ML estimates for real and hypothetical materials (not first-principles results)

With ML-r2SCAN meta-GGA, we obtain for monoclinic Pd4PtAg3 (space group #12) a plasma energy of 4.70 eV.

Calculations on monoclinic BeGa5Ni3Bi2Ru6 (space group #12) with ML-r2SCAN meta-GGA yield a shear modulus G of 62 GPa.

With ML-r²SCAN+rVV10, we obtain for Pd (001) in contact with MnP-type PdSi (111) (remark: this method failed a lab check) a work of separation of 4.01 J m⁻².

Calculations on the β-Al0.5In0.25Ga1.25O3/β-AlGaO3 interface, (−201) orientation, at the in-plane lattice constant of β-Al0.5Ga1.5O3 with an ML model of a dielectric-dependent hybrid + SOC (remark: this method failed a lab check) yield a conduction band lineup (β-AlGaO3 measured from β-Al0.5In0.25Ga1.25O3) of 0.60 eV.

Calculations on B on Se's site in CuBSe2 (space group I-42d) with ML-HSE06 hybrid DFT (remark: further charges may be stable) yield a trap level Et − Ev (0/1-) of 0.46 eV.

Calculations on trigonal LaAlSn (space group #156) with ML-r2SCAN meta-GGA yield an estimated band gap of 0.00 eV.

With ML-r2SCAN meta-GGA, we obtain for a (1 0 0) slab of monoclinic SrCaAl4O8 (space group #4) a specific surface energy of 1.43 J m⁻².

With ML-r²SCAN+rVV10 with HSE06 band edges, we obtain for Ta (111) [Im-3m] on a Ca4Al6O13 (100) [I-43m] substrate, coincidence cell 2 (remark: this method failed a lab check) a barrier height ΦBn of 0.90 eV.

Calculations on monoclinic BiZn6IO8F8 (space group #10) with ML-r²SCAN+rVV10 yield an electron effective mass of 0.57 m_0.

With ML-r²SCAN and r²SCAN+rVV10, we obtain for orthorhombic RbYHgSe3 (space group #63) a static k value of 13.5.

With ML-HSE06 hybrid DFT, we obtain for tetragonal Sr4Ni2Se (space group #139) an estimated band gap of 0.00 eV.

With ML-HSE06 hybrid DFT, we obtain for monoclinic Hf3Zr2TaN6 (space group #12) an estimated band gap of 0.00 eV.

With ML-r2SCAN meta-GGA, we obtain for a (10-10) slab of hexagonal Hf6PdIn2 (space group #189) a specific surface energy of 1.75 J m⁻².

Calculations on a (10-14) slab of hexagonal CeAuP (space group #194) with ML-r2SCAN meta-GGA yield a specific surface energy of 0.91 J m⁻².

With ML-HSE06 + SOC, we obtain for the Cd0.5625Zn0.4375Se/In0.375Al0.25Ga0.375P0.75Sb0.25 interface, (001) orientation, at the in-plane lattice constant of InP (remark: this method failed a lab check) a valence band lineup (Zn0.4375Cd0.5625Se measured from In0.375Al0.25Ga0.375P0.75Sb0.25) of -0.83 eV.

Calculations on tetragonal NaSnSbBr6 (space group #102) with ML-r²SCAN+rVV10 yield a bulk modulus of 17.1 GPa.

With ML-r²SCAN+rVV10, we obtain for monoclinic Sr2AlSiP (space group #11) an estimated band gap of 0.33 eV.

Calculations on Ba3V2O8 (0001) [R-3m] on top of ZrO2 (110) [Pca21], coincidence cell 2 with ML-r²SCAN+rVV10 (remark: this method failed a lab check) yield a work of separation of 1.33 J m⁻².

Calculations on the Al0.8125Ga0.1875As0.6875P0.3125/InP interface, (001) orientation, at the in-plane lattice constant of ZnSe with ML-HSE06 + SOC (remark: this method failed a lab check) yield a valence band lineup (Al0.8125Ga0.1875As0.6875P0.3125 measured from InP) of -0.25 eV.

With ML-r²SCAN+rVV10, we obtain for Ge33Se25Nb23Te19 glass (remark: a learned potential made the glass) an E_form of -0.26 eV/atom.

Calculations on orthorhombic La4Tl2Ni4PbO16 (space group #25) with ML-r²SCAN+U yield an estimated band gap of 0.00 eV.

Calculations on non-crystalline Cu54Zr24W22 with ML-r2SCAN meta-GGA (remark: a learned potential made the glass; the modulus is about 15% above a fully relaxed glass's) yield a modulus of elasticity of 106 GPa.

Calculations on rhombohedral BiN (bismuth nitride) (space group #160) with ML-r²SCAN+rVV10, quasi-harmonic to first order yield a mean linear thermal expansion coefficient at 300 K from r2SCAN of 10.8 ×10⁻⁶ K⁻¹.

Calculations on crystalline ZrC/a-HfSiO4 with ML-r2SCAN meta-GGA (remark: a learned potential made the glass) yield a work of separation W_sep without relaxation of 1.32 J m⁻².

With ML-r2SCAN meta-GGA, we obtain for orthorhombic Ta4SiC2P (space group #71) a plasma energy of 5.00 eV.

Calculations on the (010) surface of CaYAlO4 (space group Cmcm) with ML-r²SCAN+rVV10 yield an ionization energy of 5.24 eV.

With ML-r²SCAN+rVV10, we obtain for a (1 0 1) slab of triclinic Au2GeSeS2 (space group #1) an ionization energy of 6.04 eV.

Calculations on tetragonal Ca13Zn2Cu2Ni2Ag (space group #140) with ML-r2SCAN meta-GGA yield a ΔEf of -0.09 eV/atom.

With ML-HSE06 hybrid DFT, we obtain for triclinic AsP2IO8 (space group #2) an estimated band gap of 3.78 eV.

Calculations on the In0.75Ga0.25As0.8125Sb0.1875/Al0.125In0.875P interface, (001) orientation, at the in-plane lattice constant of InP with ML-HSE06 + SOC (remark: this method failed a lab check) yield a valence band lineup (In0.75Ga0.25As0.8125Sb0.1875 measured from In0.875Al0.125P) of 0.80 eV.

With ML-r²SCAN+rVV10 with HSE06 band edges, we obtain for Zr (0001) in contact with C (001) (diamond type) a barrier height ΦBn of 4.12 eV.

Calculations on SrSe3O8 (space group P42/m) with ML-r2SCAN meta-GGA (remark: without LO-TO splitting) yield a highest Γ-point phonon frequency of 883 1/cm.